Values estimated by a neural network for possibly hypothetical materials (not calculations)

ML-DFT-r2SCAN run on Au3In on an AlN (000-1) substrate finished: interface energy = 1.50 J/m²
ML-r2SCAN+rVV10 run on amorphous BLiOx (B:Li = 51:49) (remark: a learned potential made the glass) finished: formation energy = -2.51 eV/atom